Values estimated by a neural network for possibly hypothetical materials (not first-principles results).

When Cu3Au(111) bonded to Hf-terminated SrHfO3(010) (orthorhombic perovskite structure) is calculated with ML-r²SCAN+rVV10 with HSE06 band edges, the n-SBH is 2.70 eV. When LaYNi2Te5 in P4mm, no. 99 is calculated with ML-r²SCAN+rVV10, the ωp is 3.20 eV. We ran ML-r²SCAN+U on Gd2Ni2O5 in Pmc21, no. 26 (remark: without LO-TO splitting) and found that its ω_max(Γ) is 645 cm⁻¹. We ran ML-DFT-HSE06 on TlCu8Ag3O9 in R-3 and found that its predicted band gap Eg is 1.50 eV. We ran ML-r²SCAN+rVV10 on a learned potential's paths on P migration by the interstitial mechanism in MgCuP in Pnma (path: the easiest) and found that its Em is 0.75 eV. We ran ML-r²SCAN with HSE06's shift on amorphous 42SrO·38SiO2·20GeO2 (remark: a learned potential made the glass; this method failed a lab check) and found that its predicted Eg (Tauc) is 5.33 eV. When ScZn2 in Imma, no. 74 is calculated with ML-DFT-r2SCAN, the ωp is 4.49 eV. When amorphous Si0.73Zr0.27O1.357N0.429 is calculated with ML-DFT-r2SCAN (remark: a learned potential made the glass), the low-frequency dielectric constant is 8.4. When V2SO7 in Pmn21, no. 31 is calculated with ML-DFT-r2SCAN, the electronic dielectric constant is 4.35. When the ZrO2/crystalline ReTi interface, with 4.5 O/nm² at the interface is calculated with ML-DFT-r2SCAN (remark: a learned potential made the glass), the unrelaxed work of separation is 4.26 J m⁻². When LaAs3O9 in P21/m is calculated with ML-DFT-r2SCAN, the ΔEf is -1.80 eV/atom. We ran ML-DFT-r2SCAN on LaMgSi2 in P-3m1, no. 164 and found that its ωp is 3.08 eV.